None of the values below was calculated or measured; each is a machine-learned estimate of what the named method would yield. Some random noise has been added.

ML-predicted HSE06 hybrid DFT binding energy (positive if they attract) (between neutral defects) for an interstitial lithium atom complexed with substitutional niobium in Si-I: 1.1 eV.
Density functional theory with ML-predicted HSE06 hybrid DFT puts the binding energy of the complex (neutral defects, positive = bound) for a pair made of the platinum interstitial and the aluminum interstitial in α-germanium at about 0.87 eV.
For a vacancy decorated with two As and two P on adjacent substitutional sites in Ge, the total complex binding energy (summed formation energies of the neutral constituents minus that of the neutral cluster) expected from ML-predicted HSE06 hybrid DFT is 6.0 eV.
Q: What is the ML-predicted HSE06 hybrid DFT association energy for neutral defects (isolated defects minus complex) for an Al–O defect pair (Al(i)–O(Si)) in diamond cubic Si? A: about 3.66 eV.
For a substitutional Al impurity adjacent to Cl at an interstitial site in diamond cubic Si (Fd-3m), the binding energy of the complex (neutral defects, positive means attraction) at the ML-predicted HSE06 hybrid DFT level of theory is 1.14 eV.
